GaSr6N(510) surface (C2/m) by ML-r2SCAN+rVV10 => vacuum work function 2.8 eV
ZrGe2(110) surface (I4/mcm) by ML-r²SCAN => vacuum work function 4.3 eV
amorphous Mg21.1Si17.9B1.6O59.3 by ML-r²SCAN (remark: a learned potential made the glass) => low-frequency dielectric constant 7.1
LaPd3 on an InGaAs2 (001) substrate by ML-r²SCAN => interfacial energy 0.0 J m-2
Hg15S6Br10O4 (R-3), at 300 K by ML-r2SCAN+rVV10 => isotopically pure κ_ph 0.32 W/(m·K)
Mn (Fm-3m), interstitial manganese (Mn_i) diffusion, path: the easiest by ML-r2SCAN on a learned potential's paths => diffusion barrier 0.4 eV
CdLiFrTe2 (I-4m2), substitutional manganese on the tellurium site (Mn_Te) by ML-HSE06 (remark: further charges may be stable) => (+1/0) thermodynamic transition level above the valence band edge 1.0 eV
single-layer MoSSe (S side down) contacted by Ti2CCl2 by ML-r2SCAN+rVV10 with HSE06 band edges (remark: this method failed a lab check) => electron barrier height 0.4 eV
amorphous germanium-arsenic-tellurium-sulfur (12 at.% Ge, 54 at.% As, 14 at.% Te and 20 at.% S) by ML-r2SCAN with HSE06's shift (remark: a learned potential made the glass; this method failed a lab check) => estimated Tauc gap 0.9 eV
Pt (P6_3/mmc), dilute solid solution of strontium by ML-r²SCAN => solution energy relative to the elemental solute -0.7 eV
YRh on a Ga2AsP (110) substrate by ML-r2SCAN with HSE06 band edges (remark: this method failed a lab check) => electron barrier height 0.9 eV
NiCuY2Ge2 (P3m1) by ML-HSE06 => estimated electronic band gap 0.0 eV
GaZrSi3Cl (P-3m1), (0001) surface by ML-r2SCAN+D4 => vacuum work function 4.6 eV
single-layer BiOCl contacted by HfN (100) by ML-r2SCAN+rVV10 with HSE06 band edges (remark: this method failed a lab check) => electron barrier height -0.8 eV
YSe on an InAs (100) substrate by ML-r²SCAN => interfacial energy -0.1 J m-2
CsYSiO4 (P21/m) by ML-HSE06 => estimated electronic band gap 6.1 eV
Pb(111) on BaF2(111) (fluorite structure) by ML-r2SCAN+rVV10 with HSE06 band edges => electron barrier height 3.4 eV
Y5Te5S2 (C2/m) by ML-r²SCAN => bulk modulus K 58 GPa
SnMn2Ge(10-2) surface (P2_1) by ML-PBEsol => surface energy γ 1.5 J m-2
single-layer SnSe contacted by Nb2CS2 by ML-r2SCAN+rVV10 with HSE06 band edges (remark: this method failed a lab check) => electron barrier height 1.6 eV
K2UO4 (I4/mmm), K migration by the vacancy mechanism, charge: 1, path: the easiest by ML-HSE06 on a learned potential's paths => diffusion barrier 0.8 eV
interface of β-Al0.5Ga1.5O3 with β-Al0.75In0.25GaO3, coherently strained to (−201)-oriented β-Al1.5Ga0.5O3 by an ML model of a dielectric-dependent hybrid + spin-orbit coupling (remark: this method failed a lab check) => E_v(β-Al0.5Ga1.5O3) - E_v(β-Al0.75In0.25GaO3) -0.2 eV
β-AlIn0.25Ga0.75O3/β-Al1.5Ga0.5O3 on β-In0.25Ga1.75O3(010) by an ML model of a dielectric-dependent hybrid + spin-orbit coupling (remark: this method failed a lab check) => E_v(β-AlIn0.25Ga0.75O3) - E_v(β-Al1.5Ga0.5O3) 0.1 eV
In8ZnSr2(111) surface (P4/mmm) by ML-r²SCAN => surface energy γ 0.5 J m-2